- InGaThBr₆ (P3̄1c, trigonal): ML-r²SCAN+rVV10 effective electron mass in the c direction 19.0 m₀
- ZnWN₂ (P6₃/mmc, hexagonal), H interstitial: ML-r²SCAN with HSE06 band edges (remark: further charges may be stable) (1+/0) CTL below the CBM 0.00 eV
- Sc₃Cu₂Mn (Cmmm, orthorhombic): ML-r²SCAN ħω_p (intraband, unscreened) 4.42 eV
- Pb(111) on Ta2C(01−11) (anti-CdI2 structure): ML-r²SCAN+rVV10 (remark: this method failed a lab check) adhesion energy Wad (capped at twice the metal's surface energy) 0.94 J m-2
- Sr6Sc2Al4O15 (P2/c): ML-r²SCAN with spin–orbit coupling coefficient α of the linear-in-k spin splitting in the conduction band 0.0000 eV Å
- Cu₇Mg (Fm3̄m, cubic): ML-r²SCAN cohesive energy Ec 3.65 eV per atom
- Cd₃CrN₃ (P6₃/m, hexagonal): ML-r²SCAN vibrational contribution to the free energy at 50 K 53.8 meV per atom
- Ti4FeGaN2 (Pm): ML-r²SCAN lowest plasmon frequency 15.8 eV